Zr₃PtB₂ (P6₃/mmc) by ML-r2SCAN => lowest plasmon energy 16.2 eV